Formula  Functional  Remark  Result
InGaSb (In content 56.25%)/InSb, pseudomorphic on Zn₀.₅Cd₀.₅Te(001)  ML-HSE06+SOC  this method failed a lab check  valence band discontinuity ΔEv (positive if higher in In₀.₅₆₂₅Ga₀.₄₃₇₅Sb) -0.13 eV
Al₃Ti gate on amorphous HfSiO₄  ML-r²SCAN  a learned potential made the glass  unrelaxed work of separation 1.17 J m⁻²